{"formula": "C13H15AlN2", "sg": "P-1", "xc": "ML-r2SCAN+rVV10", "specific heat at constant volume at 298 K [kJ/(kg K)]": 1.18}
{"formula": "IrNi2", "sg": "P63/mmc", "xc": "ML-r2SCAN", "abs(P(E_F)) [%]": 43.6}